Machine-learning estimates for known or invented materials (not first-principles results)

We ran ML-r²SCAN+rVV10 with HSE06 band edges on the tetragonal Mo$_3$B$_2$ (100)/cubic ZnSe (110) interface (remark: this method failed a lab check) and found that its electron injection barrier is 0.7 eV.